crystal  space group  case  method  remark  result
BaReO4Cl  Pmn21  -  ML-r2SCAN meta-GGA  -  high-frequency dielectric constant 3.04
a-(SiO2)0.687(Al2O3)0.227(MgO)0.086  -  -  ML-r2SCAN meta-GGA  a learned potential made the glass  static k value 5.46
crystalline ZrC gate electrode on a-Al2O3  -  -  ML-r2SCAN meta-GGA  a learned potential made the glass  unrelaxed Wad 1.63 J/m²
Ba4Se3S  R-3m  300 K  ML-r2SCAN+rVV10  -  isotopically pure lattice thermal conductivity 5.8 W/(m K)
BAs (001)–NiGa interface  -  -  ML-r2SCAN meta-GGA  -  interfacial energy 0.96 J/m²
Li4In6Se11  C2  arsenic incorporated on the selenium sublattice  an ML model of the study of a defect (r2SCAN+rVV10, against HSE06's band edges)  further charges may be stable  E_form (mid-gap Fermi level, growth conditions favoring the defect) 1.18 eV
ScB2 on SiGe(110)  -  -  ML-r2SCAN with HSE06 band edges  this method failed a lab check  n-type Schottky barrier 0.65 eV
NdHBr2  P63/mmc  -  ML-r2SCAN+rVV10  -  isotropic average of the lattice thermal conductivity tensor at room temperature without isotopic disorder (phonon Boltzmann equation, r2SCAN meta-GGA) 8.1 W/(m K)
Y3CuSi5Pt  Cmme  -  ML-r2SCAN meta-GGA  -  plasma frequency ωp 3.49 eV
Y9Sc15Mn8Nb3Pd  Amm2  -  ML-r2SCAN meta-GGA  -  E_f -0.03 eV per atom
La4PtTe2S  P2/m  -  ML-r2SCAN+rVV10  -  E_f -1.83 eV per atom
K8As2Po  Immm  -  ML-HSE06 hybrid DFT  -  high-frequency dielectric constant 5.15
junction between In0.0625Al0.8125Ga0.125As0.3125Sb0.6875 and InP on AlAs0.875Sb0.125(001)  -  -  ML-HSE06 + SOC  this method failed a lab check  VBO (In0.0625Al0.8125Ga0.125As0.3125Sb0.6875 relative to InP) 0.83 eV
Ta3Mn gate electrode on a-ZrO2  -  -  ML-r2SCAN meta-GGA  a learned potential made the glass  unrelaxed Wad 3.55 J/m²
P63/mmc SrCuAs (0001)/R-3m NaTlO2 (10-11) junction  -  -  ML-r2SCAN+rVV10  this method failed a lab check  ideal work of separation (W_sep) 2.03 J/m²
C11H8HgI3P3O  C2/m  -  ML-r2SCAN+rVV10  -  E_f -0.07 eV per atom
HfNb8B12  Immm  (001) face  an ML model of the study of adsorption in HSE06+D4 (starting from r2SCAN's structures)  -  hydrogen adsorption energy E_ads at the HSE06-D4 level -1.16 eV
h-BN monolayer supported on ZrSiTe  -  -  ML-r2SCAN+rVV10 with HSE06 band edges  this method failed a lab check  n-type Schottky barrier 3.74 eV
NbCoGa5  P4/mmm  (110) face  ML-r2SCAN meta-GGA  -  γ_surf 1.09 J/m²
Ba3WN4  Pm  -  ML-r2SCAN+rVV10  -  estimated band gap 2.00 eV
NaAc3SnTe3  Pm-3m  (310) surface  ML-r2SCAN+rVV10  -  γ_surf 0.68 J/m²
TaPt3 on CdTe(110)  -  -  ML-r2SCAN with HSE06 band edges  this method failed a lab check  n-type Schottky barrier 0.12 eV
CsCeMgTe3  Cmcm  -  ML-r2SCAN+rVV10  -  E_f -1.48 eV per atom
Pd2TiSe4  C2/m  -  ML-r2SCAN meta-GGA  without LO-TO splitting  highest Γ-point phonon frequency 257 cm⁻¹
MgFeIr4Pa2  P4/mmm  -  ML-r2SCAN meta-GGA  -  plasma frequency ωp 3.71 eV
Na2NbIO7  Imma  (103) face  ML-r2SCAN meta-GGA  -  γ_surf 0.95 J/m²
amorphous Ga68Al24Ti8 oxide  -  -  ML-r2SCAN+rVV10  a learned potential made the glass  material density 4.63 g/cm^3
SrBiBTe4  C2/m  -  ML-r2SCAN+rVV10  -  me* 0.44 m_0
CaMnGe2O6  C2/c  (11-1) surface  ML-r2SCAN+U  -  γ_surf 0.96 J/m²
CaLaY2Se4  P2/m  (001) face  ML-r2SCAN+rVV10  -  γ_surf 1.06 J/m²
amorphous Al49Sr39P12 oxide  -  -  ML-r2SCAN+rVV10  a learned potential made the glass  formation energy E_f -3.21 eV per atom
NaGaMoPbF8  P4mm  -  ML-HSE06 hybrid DFT  -  high-frequency dielectric constant 2.54